KAl(CN2)2 (P-4n2), neutral N vacancy, N-rich by ML-r2SCAN => formation energy 3.5 eV
MgGa5O8 (F-43m), neutral Ga vacancy, Ga-rich by ML-r2SCAN => formation energy -0.5 eV
Sc2V2C3 (P4/mmm), neutral V vacancy, V-rich by ML-r2SCAN => formation energy 4.2 eV
UNi4As2 (No. 136), neutral As-site vacancy, arsenic chemical potential at its upper limit by ML-r2SCAN => formation energy 3.1 eV
Sb4P4Se5S15 (P212121), neutral P vacancy, P-rich by ML-r2SCAN => formation energy 2.2 eV
CuPt6Zn2 (P42/mnm), neutral Zn vacancy, Zn-rich by ML-r2SCAN => formation energy 2.3 eV
W3B4 (No. 71), neutral W-site vacancy, tungsten chemical potential at its upper limit by ML-r2SCAN => formation energy 0.0 eV
SrZrN2 (No. 194), neutral N-site vacancy, nitrogen chemical potential at its upper limit by ML-r2SCAN => formation energy 2.7 eV
Zr3Co2Ir (No. 123), neutral Co-site vacancy, cobalt chemical potential at its upper limit by ML-r2SCAN => formation energy 1.3 eV
SnNb2O5F (P63/mcm), neutral O vacancy, O-rich by ML-r2SCAN => formation energy 4.9 eV
Sr5Ti2N6 (No. 2), neutral N-site vacancy, nitrogen chemical potential at its upper limit by ML-r2SCAN => formation energy 3.4 eV
CrTe2O5 (No. 2), neutral O-site vacancy, oxygen chemical potential at its upper limit by ML-r²SCAN+U => formation energy 2.8 eV
SrLaNi2GeAu3 (No. 38), neutral Ge-site vacancy, germanium chemical potential at its upper limit by ML-r2SCAN => formation energy 2.0 eV
Ni3InO6 (No. 148), neutral O-site vacancy, oxygen chemical potential at its upper limit by ML-r2SCAN => formation energy 1.9 eV
La2AgAu6 (No. 164), neutral Au-site vacancy, gold chemical potential at its upper limit by ML-r2SCAN => formation energy 0.7 eV
Cd2GaAgPS5 (No. 5), neutral S-site vacancy, sulfur chemical potential at its upper limit by ML-r²SCAN+rVV10 => formation energy 1.9 eV